ML-DFT-r2SCAN predicts that Nd$_{3}$Nb$_{2}$V$_{4}$ (space group Immm, orthorhombic) has a reflectivity at 550 nm of 59.6 %.
ML-DFT-r2SCAN predicts that Sc$_{2}$Pd$_{5}$Cr (space group I4/mmm, tetragonal) has a bandwidth of hyperbolic dispersion of 0.000 eV.